Surrogate-model predictions

* monoclinic ZrO2 (P21/c), extra C atom between lattice sites adjacent to Ti occupying one Zr site: ML-predicted HSE06 binding energy (positive if they attract) (Fermi level at the conduction band's bottom) -0.02 eV
* bixbyite In2O3, N substituting for O next to S replacing an O atom: ML-estimated HSE06 defect-pair binding energy for N_O(+1) + S_O(0) → N_O–S_O(+1) 1.64 eV
* α-quartz SiO2, beryllium substituting for silicon next to lutetium on the silicon site: surrogate HSE06 binding energy (positive if they attract) (Be_Si(-2) + Lu_Si(-1) → Be_Si–Lu_Si(-3)) -1.66 eV
* 4H-SiC, N_C substitution paired with Sc on the C site: ML-estimated HSE06 energy released by the reaction N_C(+1) + Sc_C(+2) → N_C–Sc_C(+3) -0.32 eV